ML-r2SCAN on a learned potential's paths gives Tl migration by the vacancy mechanism in CsTlSeO4 [I-4] (charge: 2, path: the easiest) a migration energy of 0.61 eV.
ML-r2SCAN on a learned potential's paths predicts that O migration by the vacancy mechanism in Ta5Si3O [P63/mcm] (path: the easiest) has a migration energy of 2.31 eV.
ML-r2SCAN on a learned potential's paths predicts that germanium interstitial migration in La5Ge6 [Cmmm, no. 65] (path: the easiest) has a migration energy of 0.46 eV.
ML-r2SCAN+rVV10 on a learned potential's paths gives vacancy-mediated neodymium self-diffusion in Nd3FeGaS7 [P63, no. 173] (ion charge: 2, path: the easiest) a migration energy of 1.51 eV.
ML-r2SCAN on a learned potential's paths predicts that nitrogen interstitial migration in antiperovskite Ni3PdN (path: the easiest) has a migration energy of 1.51 eV.
ML-r2SCAN+rVV10 on a learned potential's paths gives indium interstitial migration in In3AlAs4 [P-43m, no. 215] (ion charge: 3, path: the easiest) a migration energy of 0.82 eV.
ML-HSE06 on a learned potential's paths gives vacancy-mediated aluminum self-diffusion in chalcopyrite GaAlN2 (ion charge: 3, path: the easiest) a migration energy of 2.63 eV.
ML-r2SCAN on a learned potential's paths predicts that vacancy-mediated strontium self-diffusion in SrBiO(BO3) [Pnma, no. 62] (ion charge: 2, path: the easiest) has a migration energy of 2.57 eV.
ML-r2SCAN+rVV10 on a learned potential's paths gives vacancy-mediated sulfur self-diffusion in Sc3GeS2 [C2/m, no. 12] (path: the easiest) a migration energy of 2.91 eV.
ML-HSE06 on a learned potential's paths predicts that magnesium interstitial migration in MgIn2SnAs4 [I-42m, no. 121] (ion charge: 2, path: the easiest) has a migration energy of 1.02 eV.
ML-r2SCAN on a learned potential's paths gives vacancy-mediated oxygen self-diffusion in K2Ti6GeO15 [P1, no. 1] (ion charge: -2, path: the easiest) a migration energy of 0.87 eV.
ML-r2SCAN+rVV10 on a learned potential's paths gives S migration by the vacancy mechanism in In5AgBi3IrS14 [Fdd2] (charge: -2, path: the easiest) a migration energy of 1.06 eV.
ML-HSE06 on a learned potential's paths predicts that zinc interstitial migration in ZnSe [F-43m, no. 216] (ion charge: 2, path: the easiest) has a migration energy of 0.58 eV.
ML-r2SCAN on a learned potential's paths gives vacancy-mediated carbon self-diffusion in ZrTiC2 [P4/mmm, no. 123] (path: the easiest) a migration energy of 3.55 eV.
ML-r2SCAN on a learned potential's paths gives vacancy-mediated germanium self-diffusion in Ga7Ge2 [I4/mmm, no. 139] (path: the easiest) a migration energy of 0.53 eV.
ML-r2SCAN on a learned potential's paths predicts that vacancy-mediated nitrogen self-diffusion in InGaN2 [Pna21, no. 33] (ion charge: -3, path: the easiest) has a migration energy of 1.82 eV.
ML-r2SCAN on a learned potential's paths gives zirconium interstitial migration in TiMo2ZrC2 [P63/mmc, no. 194] (path: the easiest) a migration energy of 1.00 eV.
ML-r2SCAN on a learned potential's paths gives La migration by the vacancy mechanism in LaOF [R-3m] (charge: 3, path: the easiest) a migration energy of 2.59 eV.
ML-r2SCAN on a learned potential's paths gives vacancy-mediated lanthanum self-diffusion in LaFeO3 [Pm-3m, no. 221] (ion charge: 3, path: the easiest) a migration energy of 3.96 eV.
ML-r2SCAN on a learned potential's paths gives barium interstitial migration in BaGe4O9 [P321, no. 150] (ion charge: 2, path: the easiest) a migration energy of 1.00 eV.
ML-HSE06 on a learned potential's paths gives In migration by the interstitial mechanism in Ga3InP4 [I-42m] (charge: 3, path: the easiest) a migration energy of 0.88 eV.
ML-HSE06 on a learned potential's paths gives Rb migration by the vacancy mechanism in RbMn(SO4)2 [C2/m] (charge: 2, path: the easiest) a migration energy of 0.99 eV.
ML-HSE06 on a learned potential's paths predicts that vacancy-mediated cobalt self-diffusion in La3Ga3Co2Si4O20 [P-1, no. 2] (ion charge: 1, path: the easiest) has a migration energy of 2.02 eV.
ML-r2SCAN+rVV10 on a learned potential's paths gives barium interstitial migration in Ba5Sn2P6 [Pbam, no. 55] (ion charge: 2, path: the easiest) a migration energy of 0.77 eV.